Estimates for ideal, clean interfaces

According to ML-r²SCAN+rVV10, Pm-3m NdCd(110) on C2/c MgGeO3(110) (remark: this method failed a lab check: work of separation) has a work of separation of 1.5 J/m².
At the ML-r²SCAN+rVV10 level, a film of B2 YAg(110) on orthorhombic Al4CO4(110) (remark: this method failed a lab check: work of separation) shows a work of separation of 1.6 J/m².
At the ML-r²SCAN+rVV10 level, a film of cubic ZrMo2(110) on cubic Li2AgSb(110) (remark: this method failed a lab check: work of separation) shows a work of separation of 2.3 J/m².
According to ML-r²SCAN+rVV10, P212121 BeO2H2(001) on Pnnm CaBr2(110) has a work of separation of 0.5 J/m².
At the ML-r²SCAN+rVV10 level, a film of hexagonal Ti(10-11) on cubic ZnS(100) (remark: this method failed a lab check: work of separation) shows a work of separation of 3.2 J/m².
At the ML-r²SCAN+rVV10 level, a film of cubic ScPd3(110) on rhombohedral BiI3(01-12) (remark: this method failed a lab check: work of separation) shows a work of separation of 1.8 J/m².
At the ML-r²SCAN+rVV10 level, a film of bcc V(100) on triclinic In4Sn3O12(001) (remark: this method failed a lab check: work of separation) shows a work of separation of 3.9 J/m².
At the ML-r²SCAN+rVV10 level, a film of rhombohedral Ca2Pt3O8(0001) on hexagonal NaO(0001) shows a work of separation of 1.3 J/m².
At the ML-r²SCAN+rVV10 level, a film of rock-salt KI(100) on cubic GaN(100) shows a work of separation of 0.5 J/m².
At the ML-r²SCAN+rVV10 level, a film of cubic ZnS(110) on orthorhombic Sn2S3(101) shows a work of separation of 0.3 J/m².
At the ML-r²SCAN+rVV10 level, a film of orthorhombic BaPd(010) on CrB-type TaB(111) shows a work of separation of 1.5 J/m².
At the ML-r²SCAN+rVV10 level, a film of cubic Nb3Ge(100) on rhombohedral BiAlO3(11-20) (remark: this method failed a lab check: work of separation) shows a work of separation of 3.3 J/m².
According to ML-r²SCAN+rVV10, P63/mcm Ti5Si3(10-10) on P4/mmm MnIr(110) has a work of separation of 4.6 J/m².
According to ML-r²SCAN+rVV10, a film of WC-type ZrTe(11-20) on orthorhombic BaZnOS(110) (remark: this method failed a lab check: work of separation) has a work of separation of 2.1 J/m².
According to ML-r²SCAN+rVV10, I4/mmm Mn3Ga(001) on Cmcm ZrSi2(001) has a work of separation of 3.2 J/m².
At the ML-r²SCAN+rVV10 level, a film of cubic SrMg(100) on orthorhombic FeAl3Si2(001) shows a work of separation of 2.6 J/m².